Estimated by a model fitted to DFT

ZrO$_{2}$ (100) [P4$_{2}$/nmc] with a Bi$_{2}$GeO$_{5}$ (100) [Cmc2$_{1}$] overlayer was studied in estimated r2SCAN+rVV10, where its interface separation energy equals 1.8 J/m².